Surrogate-model predictions for known or invented materials (not simulated directly).

crystal; symmetry; theory; εs
C₃Ge₂O₁₂W; Pbca; ML-DFT (r2SCAN); 7.2
barium lanthanum iron oxide (BaLaFeO₄); P2₁/c; ML-r2SCAN+U and HSE06; 23.3
AsFeO₆Sr₂; Fm3̄m; ML-DFT (r2SCAN); 27.3
arsenic(V) oxide; P4₂/mcm; ML-DFT (r2SCAN); 9.9
Ca2Ag2SeS2; P-1; ML-r2SCAN and r2SCAN+rVV10; 14.8
copper chromium disulfide; I4̄2d; ML-DFT (r2SCAN); 12.3
mercury ruthenium fluoride (HgRuF₆); P4₂/mnm; ML-r2SCAN and HSE06; 6.6
HLa₄NiO₈; Cmmm; ML-r2SCAN+U and HSE06; 30.0
As₆BeMg₃Si₃Te; R3; ML-r2SCANh; 10.1
strontium neodymium aluminum oxide (Sr₂NdAlO₅); P2₁; ML-DFT (r2SCAN); 18.8
Cr₂Nb₂O₁₅Si₂; P3̄; ML-DFT (r2SCAN); 16.1
Ca2Ce3Sc3ZnSe12; C2/m; ML-r2SCANh; 18.7
O₂SeSm₂; I4/mmm; ML-DFT (r2SCAN); 20.6
indium hafnium oxide (In₂HfO₅); Pnma; ML-DFT (r2SCAN); 27.8
CrPSe3Te; C2/m; ML-r2SCAN+rVV10 and PBEsol+U; 13.5
SnSb2O7; Pnma; ML-r2SCAN and r2SCAN+rVV10; 11.2
KBH4; Pnma; ML-DFT (r2SCAN); 5.54
magnesium scandium sulfide; Pnma; ML-DFT (r2SCAN); 15.3
Co2(SO3)F2; Pnma; ML-DFT (r2SCAN); 7.0
As₄CdGa₄Se; R3m; ML-r2SCAN and r2SCAN+rVV10; 13.3
Sr(AsCl6)Cl; P-1; ML-DFT (r2SCAN); 6.54
lithium manganese chromium fluoride (Li₂Mn₄Cr₃F₁₈); C2/c; ML-r2SCAN+U and HSE06; 6.9
Br₃La₄O₂₄Rb₃Se₆; P1̄; ML-DFT (r2SCAN); 9.4
yttrium bismuth beryllium oxide (YBi₃Be₄O₁₀); P1; ML-DFT (r2SCAN); 23.4